Calculated results with some random noise added

approximate HSE06 run on monoclinic HfO2 [P21/c], Si on Hf's site next to Si on Hf's site finished: transition level above valence band (0/-2) = 4.63 eV